Estimates, from a fitted model

Columns: ML-estimated modulus of rigidity [GPa]; ML-estimated melting point [kelvin]; ML-estimated highest phonon frequency [cm⁻¹]; ML-estimated energy of formation [eV per atom]
BaFe$_{2}$As$_{1.78}$P$_{0.22}$ is 42.1 1600 309 -0.65
Hf3AlOSi is 101 2300 532 -1.4
Zr$_{0.85}$La$_{0.15}$ intermetallic is 31.1 1600 183 -0.04
CrH$_{4}$O$_{5}$ is 10.3 430 2870 -1.2
Ca$_{2}$YFeN$_{3}$ (calcium yttrium iron nitride) is 50 1700 698 -1.2
Fe$_{0.94}$Rh$_{0.06}$ intermetallic (Im-3m) is 76 1700 323 0.00
SrPNi4 is 56 1500 335 -0.49
PrTmO$_{3}$ (praseodymium thulium oxide) is 75 2400 610 -3.9
CsTi$_{0.22}$W$_{1.78}$O$_{6}$ (cesium titanium tungsten oxide) is 38.0 1300 1032 -2.4
Ta$_{0.04}$Zr$_{0.96}$Te$_{2}$ (tantalum zirconium telluride) is 20.2 1600 222 -1.0
AlSbMo is 88 1800 364 -0.26
P$_{2}$Te (I4/mcm) is 20.4 800 459 -0.04
Ga$_{6}$Fe$_{3}$Pt$_{2}$O$_{16}$ (gallium iron platinum oxide) is 77 1500 727 -1.8
TaNbMo intermetallic is 68 2600 269 -0.12
PrGePd is 35.3 1600 210 -1.0
Y$_{3}$Ge$_{2}$ (yttrium germanide) is 51 2200 220 -0.9
Na3TaBr8 is 5.6 700 248 -1.5
CaZnBi2 is 21.2 960 176 -0.50
Ti$_{6}$LaFeO$_{4}$ (titanium lanthanum iron oxide) is 81 2000 531 -2.0
Pd$_{0.3}$Nb$_{0.7}$ intermetallic is 54 1800 255 -0.18
Li6MnAs2H12O14 is 19.0 740 2547 -1.5
Cd2Si is 33.3 850 208 0.02
Mo5SnP2 is 96 1900 425 -0.35
Gd$_{2}$S$_{2}$O$_{7}$ is 38.1 1400 1033 -2.6
Ta$_{0.99}$Nb$_{0.01}$Au$_{5}$ intermetallic is 41.7 1400 164 -0.04
La$_{3}$Bi$_{5}$S$_{12}$ (lanthanum bismuth sulfide) is 26.5 1400 302 -1.1
DyOs$_{2}$Si$_{2}$ (dysprosium osmium silicide) is 84 2500 444 -0.70
Mg$_{0.96}$Mn$_{0.04}$O$_{2}$H$_{2}$ is 36.7 1000 3979 -1.9
AgCdInSe$_{3}$ (silver cadmium indium selenide) (F-43m) is 13.9 1200 222 -0.54
Sr$_{2}$Mg$_{2}$P$_{2}$WO$_{12}$ is 48.2 1500 1169 -2.9
CrNi$_{2}$P$_{0.25}$Si$_{0.75}$ (Fm-3m) is 79 1500 417 -0.38
ScAsSO$_{6}$ is 21.5 960 1156 -2.1